# Predictions of a model fitted to DFT for materials that may not exist (not first-principles results)

ML-r²SCAN+rVV10 run on two-layer La2As5 (remark: this method failed a lab check) finished: work of separation W_sep = 0.374 J m⁻²
ML-r²SCAN+rVV10 run on bilayer SrI2 (remark: this method failed a lab check) finished: work of separation W_sep = 0.180 J m⁻²
ML-r²SCAN+rVV10 run on two-layer HfNI (remark: this method failed a lab check) finished: work of separation W_sep = 0.277 J m⁻²
ML-r²SCAN+rVV10 run on two-layer CaTeS3 (remark: this method failed a lab check) finished: work of separation W_sep = 0.292 J m⁻²
ML-r²SCAN+rVV10 run on bilayer 1T-TaSe2 (remark: this method failed a lab check) finished: work of separation W_sep = 0.359 J m⁻²
ML-r²SCAN+rVV10 run on two-layer NiGa2S4 (remark: this method failed a lab check) finished: work of separation W_sep = 0.271 J m⁻²
ML-r²SCAN+rVV10 run on two-layer PtI2 (remark: this method failed a lab check) finished: work of separation W_sep = 0.313 J m⁻²
ML-r²SCAN+rVV10 run on bilayer ZrTe3 (remark: this method failed a lab check) finished: work of separation W_sep = 0.376 J m⁻²